a-Al0.6Ge0.4O1.24N0.31–3C-SiC interface | ML-r²SCAN with hybrid band edges (remark: a learned potential made the glass; this method failed a lab check) | CBO (Al0.6Ge0.4O1.24N0.31 relative to 3C-SiC) 1.31 eV
a-Ti0.8Si0.2S1.71N0.19–gallium nitride interface | ML-r²SCAN with hybrid band edges (remark: a learned potential made the glass; this method failed a lab check) | CBO (Ti0.8Si0.2S1.71N0.19 relative to GaN) 0.74 eV
a-Ta0.6Ga0.4O2.1–single-layer tungsten diselenide interface | ML-r²SCAN with hybrid band edges (remark: a learned potential made the glass; this method failed a lab check) | CBO (Ta0.6Ga0.4O2.1 relative to WSe2) 0.55 eV
amorphous Si0.6Y0.4O1.1N0.47 on 4H-SiC | ML-r²SCAN with hybrid band edges (remark: a learned potential made the glass; this method failed a lab check) | CBO (Si0.6Y0.4O1.1N0.47 relative to 4H-SiC) 1.48 eV
a-Zn0.6Al0.4O1.2–single-layer molybdenum disulfide interface | ML-r²SCAN with hybrid band edges (remark: a learned potential made the glass; this method failed a lab check) | CBO (Zn0.6Al0.4O1.2 relative to MoS2) 1.34 eV
amorphous Ta0.8Ti0.2O2.4 on GaN | ML-r²SCAN with hybrid band edges (remark: a learned potential made the glass; this method failed a lab check) | CBO (Ta0.8Ti0.2O2.4 relative to GaN) 1.10 eV
a-Hf0.6Zn0.4O0.97P0.42–4H-SiC interface | ML-r²SCAN with hybrid band edges (remark: a learned potential made the glass; this method failed a lab check) | CBO (Hf0.6Zn0.4O0.97P0.42 relative to 4H-SiC) 0.10 eV
a-Ta0.6Ca0.4O1.9–4H-SiC interface | ML-r²SCAN with hybrid band edges (remark: a learned potential made the glass; this method failed a lab check) | CBO (Ta0.6Ca0.4O1.9 relative to 4H-SiC) 0.33 eV
a-TaYO4–single-layer tungsten diselenide interface | ML-r²SCAN with hybrid band edges (remark: a learned potential made the glass; this method failed a lab check) | CBO (TaYO4 relative to WSe2) 1.41 eV
a-Zr0.8Sr0.2O1.1N0.47–gallium phosphide interface | ML-r²SCAN with hybrid band edges (remark: a learned potential made the glass; this method failed a lab check) | CBO (Zr0.8Sr0.2O1.1N0.47 relative to GaP) 0.70 eV
a-B0.6Si0.4O1.24N0.31–gallium nitride interface | ML-r²SCAN with hybrid band edges (remark: a learned potential made the glass; this method failed a lab check) | CBO (B0.6Si0.4O1.24N0.31 relative to GaN) 4.18 eV
a-Pr0.7Zr0.3ON0.43–4H-SiC interface | ML-r²SCAN with hybrid band edges (remark: a learned potential made the glass; this method failed a lab check; 4f levels left out) | CBO (Pr0.7Zr0.3O1N0.43 relative to 4H-SiC) -0.19 eV
a-La0.9Zn0.1O1.45–Ge7Sn interface | ML-r²SCAN with hybrid band edges (remark: a learned potential made the glass; this method failed a lab check) | CBO (La0.9Zn0.1O1.45 relative to Ge7Sn) 3.07 eV
a-Sm0.6Nb0.4O1.9–gallium nitride interface | ML-r²SCAN with hybrid band edges (remark: a learned potential made the glass; this method failed a lab check; 4f levels left out) | CBO (Sm0.6Nb0.4O1.9 relative to GaN) 1.24 eV
a-SiO1.22N0.52–AlGaAs2 interface | ML-r²SCAN with hybrid band edges (remark: a learned potential made the glass; this method failed a lab check) | CBO (Si1O1.22N0.52 relative to AlGaAs2) 2.47 eV
amorphous Al0.8Ga0.2O1.5 on InP | ML-r²SCAN with hybrid band edges (remark: a learned potential made the glass; this method failed a lab check) | CBO (Al0.8Ga0.2O1.5 relative to InP) 2.19 eV
a-Hf0.8Ti0.2O2–single-layer molybdenum disulfide interface | ML-r²SCAN with hybrid band edges (remark: a learned potential made the glass; this method failed a lab check) | CBO (Hf0.8Ti0.2O2 relative to MoS2) 1.71 eV
amorphous Ge1O1.71N0.19 on InGaAs2 | ML-r²SCAN with hybrid band edges (remark: a learned potential made the glass; this method failed a lab check) | CBO (Ge1O1.71N0.19 relative to InGaAs2) 1.52 eV
a-In0.9Al0.1O1.5–single-layer tungsten diselenide interface | ML-r²SCAN with hybrid band edges (remark: a learned potential made the glass; this method failed a lab check) | CBO (In0.9Al0.1O1.5 relative to WSe2) -1.43 eV
a-Er0.6Y0.4O0.91N0.39–4H-SiC interface | ML-r²SCAN with hybrid band edges (remark: a learned potential made the glass; this method failed a lab check; 4f levels left out) | CBO (Er0.6Y0.4O0.91N0.39 relative to 4H-SiC) -0.31 eV
amorphous Ga2Hf2O7 on monolayer MoS2 | ML-r²SCAN with hybrid band edges (remark: a learned potential made the glass; this method failed a lab check) | CBO (Ga2Hf2O7 relative to MoS2) 1.48 eV
a-Ba0.6Ti0.4O1.4–gallium nitride interface | ML-r²SCAN with hybrid band edges (remark: a learned potential made the glass; this method failed a lab check) | CBO (Ba0.6Ti0.4O1.4 relative to GaN) 1.81 eV
a-Ga0.9Ta0.1O1.6–4H-SiC interface | ML-r²SCAN with hybrid band edges (remark: a learned potential made the glass; this method failed a lab check) | CBO (Ga0.9Ta0.1O1.6 relative to 4H-SiC) -0.68 eV
a-Ti0.6Si0.4O2–single-layer molybdenum diselenide interface | ML-r²SCAN with hybrid band edges (remark: a learned potential made the glass; this method failed a lab check) | CBO (Ti0.6Si0.4O2 relative to MoSe2) 0.57 eV